Machine-learning estimates, not calculations

1. wurtzite GaN [P63mc], phosphorus on the gallium site beside lithium substituting for gallium: ML-predicted HSE06 energy gain upon Li_Ga(-2) + P_Ga(+2) → Li_Ga–P_Ga(0) 2.12 eV
2. zinc-blende GaP, Be_Ga-Ta_Ga pair: surrogate HSE06 binding energy (positive if they attract) (Be_Ga(-1) + Ta_Ga(0) → Be_Ga–Ta_Ga(-1)) 0.1 eV
3. beta-Ga2O3, Hf-on-Ga substitution with one Ni atom in an interstitial position as its nearest neighbour: estimated HSE06 binding energy (positive if they attract) (Hf_Ga(+1) + Ni_i(+2) → Hf_Ga–Ni_i(+3)) -0.95 eV
4. cubic Y2O3, S on O's site next to interstitial C: ML-HSE06 binding energy associated with S_O(+4) + C_i(+4) → S_O–C_i(+8) -2.97 eV
5. m-ZrO2, Li interstitial next to the N_O substitutional defect: surrogate HSE06 neutral-state association energy 3.92 eV
6. diamond (C), one Fe atom in an interstitial position with an extra N atom between lattice sites as its nearest neighbour: ML-HSE06 binding energy of the -1 complex 2.2 eV
7. zircon, ZrSiO4, tantalum atom occupying a silicon site next to a Zn_Zr substitution: estimated HSE06 association energy for Ta_Si(+1) + Zn_Zr(0) → Ta_Si–Zn_Zr(+1) 0.61 eV
8. ferroelectric orthorhombic HfO2, Sc_Hf-F_i pair: estimated HSE06 binding energy associated with Sc_Hf(0) + F_i(0) → Sc_Hf–F_i(0) 0.97 eV
9. 4H-SiC, nearest-neighbor pair of scandium replacing a silicon atom and a Ga_C substitution: estimated HSE06 E_B (neutral) 1.26 eV
10. hexagonal La2O3, substitutional Si on the La site as a nearest neighbour of one C atom in place of a host O atom: estimated HSE06 pair binding energy at total charge -3 0.94 eV
11. anatase (TiO2), interstitial Mn beside a F interstitial: surrogate HSE06 binding energy of the complex formed via F_i(-1) + Mn_i(+4) → F_i–Mn_i(+3) 0.61 eV
12. wurtzite AlN, substitutional Sn on the Al site in the first coordination shell of K at an interstitial site: surrogate HSE06 neutral complex dissociation energy 2.3 eV
13. bulk hexagonal BN, substitutional O on the N site adjacent to P substituting for B: surrogate HSE06 binding energy of the complex formed via O_N(+1) + P_B(+2) → O_N–P_B(+3) -3.19 eV
14. zinc-blende InP [F-43m], Ga_P-O_P complex: estimated HSE06 energy released by the reaction Ga_P(+1) + O_P(+1) → Ga_P–O_P(+2) 0.19 eV
15. α-Al2O3, Sc substituting for Al beside Ag on the Al site: surrogate HSE06 complex binding energy, Ag_Al(-1) + Sc_Al(0) → Ag_Al–Sc_Al(-1) 0.3 eV
16. quartz-type GeO2, complex of a germanium vacancy and the germanium vacancy: ML-HSE06 neutral binding energy 2.2 eV
17. cuprite Cu2O, interstitial H next to interstitial Li: surrogate HSE06 binding energy for H_i(-1) + Li_i(+1) → H_i–Li_i(0) 1.09 eV
18. HfZrO4 [Pc], complex of Y occupying one Zr site and the O interstitial at nearest-neighbour separation, an ordered alloy: estimated HSE06 fixed-charge binding energy for Y_Zr(-1) + O_i(0) → Y_Zr–O_i(-1) 0.27 eV
19. diamond-cubic Ge, Te_Ge-Fe_i pair: ML-HSE06 pair binding energy at total charge +1 0.17 eV
20. bulk 2H-MoS2, Mg_Mo-Zn_Mo pair: estimated HSE06 complex binding energy for total charge 0 1.18 eV
21. In0.5Ga0.5As, with In and Ga in alternate (001) planes (the real alloy is mostly random), Ta-on-Ga substitution next to the Zn_Ga substitutional defect: estimated HSE06 energy lowering upon pairing, Ta_Ga(+1) + Zn_Ga(-1) → Ta_Ga–Zn_Ga(0) 0.32 eV
22. HfSiO4 [I41/amd], As_O-Zr_Si complex: estimated HSE06 association energy for As_O(+5) + Zr_Si(0) → As_O–Zr_Si(+5) 1.43 eV
23. α-quartz SiO2, complex of B at a Si site and Hf at a Si site: ML-estimated HSE06 binding energy of the pair in charge state 0 0.52 eV
24. silicon, Pt on Si's site next to interstitial K: ML-estimated HSE06 fixed-charge binding energy (q = +2) -0.07 eV
25. alpha-CaF2, first-neighbour pair formed by a single Te atom replacing F and Lu substituting for Ca: ML-predicted HSE06 binding energy of the pair in charge state +3 -0.53 eV
26. bixbyite In2O3, strontium atom occupying an indium site paired with interstitial hydrogen: ML-predicted HSE06 Fermi-level-dependent binding energy at the host's own trapped hole's level 0.18 eV
27. 2H-WS2, Mg substituting for W paired with one F atom in place of a host S atom at nearest-neighbour distance: estimated HSE06 association energy for F_S(+1) + Mg_W(-2) → F_S–Mg_W(-1) 2.32 eV
28. zinc-blende AlAs, Sn replacing an Al atom paired with an extra, interstitial Li atom: ML-predicted HSE06 neutral complex dissociation energy 0.13 eV
29. InGaZnO4 [P2/m], Ta atom occupying a Ga site paired with substitutional Zn on the Ga sublattice, an ordered alloy: surrogate HSE06 binding energy (positive if they attract) (Ta_Ga(+2) + Zn_Ga(-1) → Ta_Ga–Zn_Ga(+1)) 0.89 eV
30. zinc-blende SiGe, B_Si-Zn_Si pair, an ordered alloy: ML-HSE06 neutral binding energy 0.17 eV
31. zinc-blende GaAs, one Sn atom in place of a host Ga atom adjacent to In occupying one Ga site: ML-predicted HSE06 binding energy of the pair in charge state +1 -0.02 eV
32. wurtzite ZnO, Ca on the Zn sublattice next to Ca substituting for Zn: ML-HSE06 charge-neutral pair binding energy -0.08 eV